* Sr2LuNbO6 double perovskite: ML-r²SCAN (remark: without LO-TO splitting) top zone-centre optical mode 796 cm^-1
* ordered Hg0.25Zn0.75Se (Pmn2_1, No. 31): ML-r2SCAN+rVV10 (remark: without LO-TO splitting) top zone-centre optical mode 225 cm^-1
* ScTiInRuO7 (P-1): ML-r2SCAN+U (remark: without LO-TO splitting) top zone-centre optical mode 744 cm^-1
* C23H14N2 (P2_1, No. 4): ML-r2SCAN+rVV10 (remark: without LO-TO splitting) top zone-centre optical mode 3222 cm^-1
* orthoferrite TbFeO3: ML-r2SCAN+U (remark: without LO-TO splitting) top zone-centre optical mode 656 cm^-1
* Zn2OTe (P41212): ML-r2SCAN0 (remark: without LO-TO splitting) top zone-centre optical mode 516 cm^-1
* Sr2CrMoO6 (I4/m, No. 87): ML-r²SCAN (remark: without LO-TO splitting) top zone-centre optical mode 797 cm^-1
* Ba4Y3Al9Ga2Co6 (Cm, No. 8): ML-r²SCAN (remark: without LO-TO splitting) top zone-centre optical mode 357 cm^-1